# Neural-network predictions for materials that may not exist

ML-r2SCAN with HSE06 band edges run on MnNi3 on GaN(000-1) (remark: this method failed a lab check) finished: n-type barrier height = 1.23 eV
ML-r2SCAN with HSE06 band edges run on YNi3/AlAs(001) (remark: this method failed a lab check) finished: n-type barrier height = 0.54 eV